Rough figures, taken from calculations and perturbed at random.

In the case of Mg on Hf's site next to S on O's site in monoclinic HfO2 (P21/c) (remark: Mg_Hf–S_O(+6) may not be converged; Mg_Hf–S_O(+4) may not be converged), the (6+/4+) level relative to the valence band maximum from approximate HSE06 hybrid DFT is 0.67 eV.
Based on approximate HSE06 hybrid DFT, the E(impurity at interface) − E(impurity in bulk Ge) for tin occupying Ge or Si lattice sites at the interface of germanium on (110)-oriented silicon (2D concentration of 1.59×10¹⁴ atoms per cm²) is estimated at 0.01 eV.
The value we adopt for the approximate r2SCAN meta-GGA Eb for S_N¹⁺ + Vac_Al⁰ → (S_N–Vac_Al)¹⁺ (positive if bound) of the vacancy-S pair (Vac_Al–S_N) in wurtzite aluminium nitride (remark: S_N–v_Al can rearrange into a lower defect; v_Al can rearrange into a lower defect) is about 1.76 eV.
For rhombohedral GeTe(11-20) grown on monoclinic Cu₂SiS₃(010), the ΔEv (film relative to the substrate) expected from approximate r2SCAN+rVV10 with HSE06 band edges is about 0.18 eV.
For the Sn-for-Si substitution at plane 4, site 1 (4-fold coordinated by Si) in a-Ni₀.₅₀Si₀.₅₀-on-Si contact sample 2, the approximate r2SCAN (VASP, relaxed, force limit: 0.01, spin orbit: False) energy change on segregation from the bulk is about -0.2 eV.
In the case of diffusion of As-site Te via As vacancies in zinc-blende gallium monoarsenide (-2 charge state), the migration energy (Em) for three-dimensional transport from approximate r2SCAN meta-GGA is 3.07 eV.
Next is GaS on SnS, where approximate r2SCAN+rVV10 with HSE06 band edges puts the ΔEc (top layer relative to the bottom layer) at about -0.6 eV.
Density functional theory with approximate r2SCAN meta-GGA puts the metastable (1-/2-) level relative to the valence band maximum for the Y-N pair (Y_Ti–N_O) in anatase (titanium(IV) oxide) at about 1.05 eV.
For the metastable (0/1-) level relative to the valence band maximum for Li on Al's site next to Y on Al's site in wurtzite AlN (P63mc), the approximate PBE0 value is about 1.59 eV.
Q: What is the approximate r2SCAN (VASP, on a learned potential's structure, coarse mesh) average segregation energy per defect for a Σ27(552) grain boundary in Mo with substitutional S at the tight site? A: -2.28 eV.
Estimated ΔEc (Ge relative to Si) for the Ge/Si(111) interface (approximate HSE06 hybrid DFT): 0.2 eV.
For reference, the approximate HSE06 hybrid DFT metastable (0/1-) level's depth below the conduction band minimum for the H-vacancy pair (Hᵢ–Vac_Sr) in tetragonal strontium titanium trioxide (I4/mcm) (remark: sensitive to the host's soft mode; the perfect host can distort, which the reference lacks) is about 3.1 eV.
Within the approximate r2SCAN meta-GGA approximation, the Eb for Ge_Ga¹⁺ + Vac_N¹⁺ → (Ge_Ga–Vac_N)²⁺ (positive if bound) for the vacancy-Ge pair (Vac_N–Ge_Ga) in wurtzite gallium mononitride (P6₃mc) takes the value -0.80 eV.
[approximate r2SCAN+rVV10 with HSE06 band edges] The Ec − EF at the interface for a cubic TaC(100) contact to orthorhombic FeP₂(010) (remark: this method failed a lab check: a barrier's change between two metals on one substrate) is about 0.59 eV.
Approximate r2SCAN with HSE06 band edges | InGaAs₂(110) contacted by Pt (remark: this method failed a lab check: a barrier's change between two contacts on one III–V crystal; this method failed a lab check: a barrier's change between two nitrides or other such compounds on Si or Ge) | EF − Ev at the interface | 0.52 eV
